Surrogate-model predictions

Formula; Symmetry; System; Theory; Migration barrier [eV]
C; Fd-3m; Ag migration by the interstitial mechanism, diamond-cubic, charge -1; surrogate HSE06 hybrid DFT; 5.1
ZnSe; F-43m; Sn migration by the interstitial mechanism, zinc-blende, charge +2; ML-predicted r2SCAN meta-GGA; 0.98